SrMn₃(As₂O₇)₂ (P2₁/c, #14), at 300 K; ML-r2SCAN+U; constant-volume heat capacity 2.35 MJ/(m³ K)
Na₂BaV₄O₁₂ (P4/nbm, #125), at 300 K; ML-DFT-r2SCAN; constant-volume heat capacity 2.09 MJ/(m³ K)
KEuTi₂PdO₇ (C2/m, #12), at 300 K; ML-DFT-r2SCAN; constant-volume heat capacity 2.51 MJ/(m³ K)
La₂MnGaO₆ (P2₁/c, #14), at 300 K; ML-r2SCAN+U; constant-volume heat capacity 2.78 MJ/(m³ K)
In₃Ga₃P₄O₁₅ (P3m1, #156), at 300 K; ML-DFT-r2SCAN; constant-volume heat capacity 2.02 MJ/(m³ K)
TcAsPO₇ (P4/nmm, #129), at 300 K; ML-DFT-r2SCAN; constant-volume heat capacity 2.09 MJ/(m³ K)
ZnGa₂SiAs₄ (I4̄2m, #121), at 300 K; ML-r2SCAN+rVV10; constant-volume heat capacity 1.73 MJ/(m³ K)
Cs₃Cd₃Ni₂Cl₁₃ (P2₁/c, #14), at 300 K; ML-r2SCAN+U+rVV10; constant-volume heat capacity 1.46 MJ/(m³ K)
BaSiP₂ (P1̄, #2), at 300 K; ML-r2SCAN+rVV10; constant-volume heat capacity 1.47 MJ/(m³ K)
Cr₇TeP₄O₁₆ (P2/m, #10), at 300 K; ML-r2SCAN+U; constant-volume heat capacity 2.33 MJ/(m³ K)
K₂CoPbS₄ (Pc, #7), at 300 K; ML-DFT-r2SCAN; constant-volume heat capacity 1.41 MJ/(m³ K)
Sr₃Ge₂Bi₆O₁₆ (P1̄, #2), at 300 K; ML-DFT-r2SCAN; constant-volume heat capacity 2.05 MJ/(m³ K)
AgLuW₂O₈ (P2/c, #13), at 300 K; ML-DFT-r2SCAN; constant-volume heat capacity 2.52 MJ/(m³ K)
Sr₂LuScO₅ (Cmc2₁, #36), at 300 K; ML-r2SCAN+U; constant-volume heat capacity 2.37 MJ/(m³ K)
Mn₂PO₄ (Imma, #74), at 300 K; ML-r2SCAN+U; constant-volume heat capacity 2.55 MJ/(m³ K)
Nd₂Mg₄Al₃In₃O₁₆ (Cc, #9), at 300 K; ML-DFT-r2SCAN; constant-volume heat capacity 2.74 MJ/(m³ K)
Sm₃MoO₆(BO₃) (P6₃, #173), at 300 K; ML-DFT-r2SCAN; constant-volume heat capacity 2.39 MJ/(m³ K)
Rb₂CuVO₄ (F4̄3m, #216), at 300 K; ML-DFT-r2SCAN; constant-volume heat capacity 1.84 MJ/(m³ K)
Zn₂ScVO₆ (R3, #146), at 300 K; ML-DFT-r2SCAN; constant-volume heat capacity 3.05 MJ/(m³ K)
monocalcium aluminate (CaAl₂O₄) (C2/m, #12), at 300 K; ML-DFT-r2SCAN; constant-volume heat capacity 2.43 MJ/(m³ K)
LiHF2 (Pnnm), at 300 K; ML-DFT-r2SCAN; constant-volume heat capacity 3.05 MJ/(m³ K)
Rb3SbTe4 (Pnma), at 300 K; ML-r2SCAN+rVV10; constant-volume heat capacity 0.96 MJ/(m³ K)
Ba₅TeS₄ (R3m, #160), at 300 K; ML-r2SCAN+rVV10; constant-volume heat capacity 1.13 MJ/(m³ K)
LaZr4Ga2SbO14 (Imma), at 300 K; ML-DFT-r2SCAN; constant-volume heat capacity 2.60 MJ/(m³ K)